Machine-learning estimates, not calculations

When the rhombohedral Bi2Te3(0001)/orthorhombic Ag3PS4(010) interface is calculated with estimated r2SCAN+rVV10, the work of separation is 0.3 J/m².

We ran estimated r2SCAN+rVV10 on Pm-3m HoTl(110) on Fm-3m ThN(100) and found that its work of separation is 1.8 J/m².

We ran estimated r2SCAN+rVV10 on the cubic K2Se(111)/fluorite-type HgF2(111) interface and found that its work of separation is 0.7 J/m².

When the cubic AuZn(100)/tetragonal BaTe3(001) interface is calculated with estimated r2SCAN+rVV10 (remark: this method failed a lab check: work of separation), the work of separation is 1 J/m².